Crystal; Space group; System; Theory; Remark; Formation energy (charge 0, Fermi level at VBM) [eV]
CaIn₂P₂; P6₃/mmc, #194; phosphorus-site carbon, in the growth that favours it most; ML-r2SCAN with HSE06 band edges; further charges may be stable; 2.13
Cu₂ZnSiSe₂S₂; C2, #5; zinc-site lithium, in the growth that favours it most; ML-r2SCAN with HSE06 band edges; further charges may be stable; 0.75
barium monoxide; P6₃mc, #186; oxygen-site chlorine, in the growth that favours it most; ML-r2SCAN with HSE06 band edges; further charges may be stable; 1.54
ZnSiAs2; I-42d; interstitial Si, in the growth that favours it most; ML-r2SCAN with HSE06 band edges; further charges may be stable; 4.06
BaZnO2; Cmcm; Pd on O's site, in the growth that favours it most; ML-r2SCAN with HSE06 band edges; further charges may be stable; 2.60
lanthanum vanadate; I4₁/a, #88; vanadium vacancy, in the growth that favours it most; ML-r2SCAN with HSE06 band edges; further charges may be stable; 5.40
TiRuO₄; P2₁/c, #14; oxygen vacancy, in the growth that favours it most; ML-r2SCAN with HSE06 band edges; further charges may be stable; 2.20
HgP₂; Pna2₁, #33; phosphorus-site nitrogen, in the growth that favours it most; ML-r2SCAN with HSE06 band edges; further charges may be stable; 1.99
In₄As₃P; P4̄3m, #215; indium-site tin, in the growth that favours it most; ML-r2SCAN+rVV10 with HSE06 band edges; further charges may be stable; 0.13
NaSr₂Si₃O₈(OH); P1̄, #2; silicon vacancy, in the growth that favours it most; ML-r2SCAN with HSE06 band edges; further charges may be stable; 5.44
aluminum nitride; Fm3̄m, #225; nitrogen-site carbon, in the growth that favours it most; ML-r2SCAN with HSE06 band edges; further charges may be stable; 2.28
ScGa₇N₈; Cm, #8; scandium-site magnesium, in the growth that favours it most; ML-r2SCAN with HSE06 band edges; further charges may be stable; 1.12
Sr2PbO4; P21/c; Sb on Pb's site, in the growth that favours it most; ML-r2SCAN with HSE06 band edges; further charges may be stable; 0.60
LaBi₂O₃N; P2₁/m, #11; lanthanum-site magnesium, in the growth that favours it most; ML-r2SCAN with HSE06 band edges; further charges may be stable; 2.54
Zn3SeS2; Cc; Se on S's site, in the growth that favours it most; ML-r2SCAN with HSE06 band edges; further charges may be stable; 0.05
RaSb2S4; R-3m; Sb vacancy, in the growth that favours it most; ML-r2SCAN+rVV10 with HSE06 band edges; further charges may be stable; 1.47
half-Heusler DyNiBi; -; bismuth-site lead, in the growth that favours it most; ML-r2SCAN with HSE06 band edges; further charges may be stable; 0.05
Sr₄As₂O; I4/mmm, #139; arsenic-site tin, in the growth that favours it most; ML-r2SCAN+rVV10 with HSE06 band edges; further charges may be stable; 1.02
calcium metaborate(I); -; boron-site silicon, in the growth that favours it most; ML-r2SCAN with HSE06 band edges; further charges may be stable; 2.66
Ba2GeS2Se2; P21/m; F on S's site, in the growth that favours it most; ML-r2SCAN+rVV10 with HSE06 band edges; further charges may be stable; 1.68
phosphorus; P1̄, #2; selenium on a lattice site, in the growth that favours it most; ML-r2SCAN+rVV10 with HSE06 band edges; further charges may be stable; 0.83
LiBeSb; P2₁/c, #14; antimony self-interstitial, in the growth that favours it most; ML-r2SCAN with HSE06 band edges; further charges may be stable; 3.27
SnGe; Fm-3m; interstitial Sn, in the growth that favours it most; ML-r2SCAN+rVV10 with HSE06 band edges; further charges may be stable; 2.63
barium hexafluorohafnate; R3̄, #148; fluorine self-interstitial, in the growth that favours it most; ML-r2SCAN with HSE06 band edges; further charges may be stable; 1.88
indium(III) phosphate; Cmcm, #63; oxygen-site fluorine, in the growth that favours it most; ML-r2SCAN with HSE06 band edges; further charges may be stable; 1.54
Sr₅SeTe₄; C2/m, #12; tellurium on the selenium site, in the growth that favours it most; ML-r2SCAN with HSE06 band edges; further charges may be stable; -0.06
Hf₃PtO₈; I4̄2m, #121; oxygen self-interstitial, in the growth that favours it most; ML-r2SCAN with HSE06 band edges; further charges may be stable; 2.93
monoclinic barium magnesium disilicate; -; oxygen-site nitrogen, in the growth that favours it most; ML-r2SCAN with HSE06 band edges; further charges may be stable; 2.09
Pb2V2O7; C2/m; W on V's site, in the growth that favours it most; ML-r2SCAN with HSE06 band edges; further charges may be stable; 1.17
HfTiO4; P-1; Si on Ti's site, in the growth that favours it most; ML-r2SCAN with HSE06 band edges; further charges may be stable; 0.74
In₄AsP₃; Amm2, #38; phosphorus-site oxygen, in the growth that favours it most; ML-r2SCAN+rVV10 with HSE06 band edges; further charges may be stable; 1.89
Al6Ge5; R-3c; Ga on Ge's site, in the growth that favours it most; ML-r2SCAN with HSE06 band edges; further charges may be stable; 0.62